Machine-learning estimates, not calculations

surrogate HSE06 predicts that a La atom occupying a Si site next to a H atom at an interstitial site in diamond cubic Si in Fd-3m has a binding energy (attraction positive) for La_Si(0) + H_i(+1) → La_Si–H_i(+1) of 1.15 eV.

estimated HSE06 predicts that a vacancy left by a missing Zr atom with one Al atom in place of a host Zr atom as its nearest neighbour in monoclinic ZrO2 has an energy lowering upon pairing, Al_Zr(-1) + v_Zr(-4) → Al_Zr–v_Zr(-5) of 0.08 eV.

ML-predicted HSE06 predicts that S replacing an As atom next to an extra, interstitial K atom in zinc-blende GaAs in F-43m (remark: shallow levels aren't counted) has a +2/0 charge-state transition energy above the VBM of 1.14 eV.

surrogate HSE06 gives the 1NN complex of an interstitial Ni atom with the Al vacancy in rhombohedral LaAlO3 in R-3c a binding energy (positive if they attract) (v_Al(-3) + Ni_i(+2) → v_Al–Ni_i(-1)) of 2.81 eV.

surrogate HSE06 gives chlorine on the sulfur site next to iron on the zinc site in zinc-blende ZnS in F-43m a binding energy with the Fermi level at mid-gap of 0.26 eV.

ML-estimated r2SCAN predicts that vacancy-assisted Zr on Cd sites (with V_Cd) in the -2 charge state in CdTe in F-43m (zinc-blende) has a hopping barrier for long-range diffusion of 1.32 eV.

estimated HSE06 predicts that cadmium in place of one hafnium atom paired with a vacant hafnium site in polar orthorhombic HfO2 has a Fermi-level-dependent binding energy at the conduction band's bottom of -0.96 eV.

surrogate HSE06 gives B on the Zr site paired with N replacing an O atom in HfZrO4 in Pc (an ordered alloy) (remark: shallow levels aren't counted) a -2/-4 level, VBM-referenced of 5.57 eV.

estimated HSE06 gives substitutional Lu on the Al sublattice next to Mn substituting for Al in sapphire (Al2O3) a binding energy (positive if they attract) (Lu_Al(0) + Mn_Al(+1) → Lu_Al–Mn_Al(+1)) of 0.22 eV.

surrogate HSE06 gives a complex of substitutional P on the O site and one Cu atom in an interstitial position at nearest-neighbour separation in rock-salt MgO a pair binding energy (P_O(-1) + Cu_i(-1) → P_O–Cu_i(-2)) of 0.66 eV.

surrogate HSE06 gives a complex of the Mo_Ga substitutional defect and the Li_i defect at nearest-neighbour separation in beta-Ga2O3 in C2/m (remark: shallow levels aren't counted) an energy of the +3/+2 transition above the valence band top of 1.7 eV.

ML-estimated HSE06 predicts that a nearest-neighbor pair of an extra, interstitial nitrogen atom and tungsten replacing an indium atom in bixbyite In2O3 in Ia-3 has a binding energy (positive if they attract) (between neutral defects) of 2.62 eV.

ML-predicted HSE06 predicts that C on P's site next to a vacancy of P in zinc-blende GaP (remark: shallow levels aren't counted) has a ε(+2/0) − E_V of 0.45 eV.

ML-predicted HSE06 gives phosphorus on the aluminum site next to a titanium atom occupying an aluminum site in w-AlN (remark: shallow levels aren't counted) a -2/-3 thermodynamic level (from VBM) of 5.52 eV.

estimated HSE06 gives Ga substituting for In immediately neighbouring Ga at a site normally held by In in zinc-blende InP in F-43m a binding energy of the 0 complex of -0.06 eV.

ML-predicted HSE06 gives a nickel interstitial beside zinc at a germanium site in diamond-cubic Ge in Fd-3m a fixed-charge binding energy for Zn_Ge(-2) + Ni_i(0) + 2 h⁺ → Zn_Ge–Ni_i(0) of 0.74 eV.

ML-HSE06 predicts that the first-neighbour pair formed by one Mg atom in place of a host Si atom and one O atom in an interstitial position in alpha-quartz SiO2 has a neutral-state association energy of 2.5 eV.

ML-estimated HSE06 predicts that Al substituting for Zn next to substitutional B on the In site in InGaZnO4 in P2/m (an ordered alloy) has a complex binding energy, Al_Zn(+1) + B_In(+1) → Al_Zn–B_In(+2) of -0.15 eV.

surrogate HSE06 predicts that the nearest-neighbour configuration of Sn on the Ga sublattice and the Te-on-N substitution in wurtzite GaN has a E_B (neutral) of -0.72 eV.

ML-HSE06 gives the first-neighbour pair formed by Sb occupying one C site and Bi on the Si sublattice in 3C-SiC a complex binding energy for total charge +1 of -0.75 eV.

estimated r2SCAN predicts that mobile interstitial N in charge state -1 in zircon, ZrSiO4 has an energy barrier for diffusion (excluding formation) of 1.29 eV.

ML-HSE06 predicts that the Li_Ge-Ti_Ge pair in alpha-quartz GeO2 in P3121 has an equilibrium binding energy at mid-gap of 0.74 eV.

ML-r2SCAN predicts that the Ti_Zn-V_Zn pair with charge 0 in ZnTe in F-43m (zinc-blende) has a migration barrier of 1.41 eV.

ML-HSE06 gives rhenium replacing an aluminum atom paired with zinc at an aluminum site in zinc-blende AlAs in F-43m a charge-neutral pair binding energy of 1.42 eV.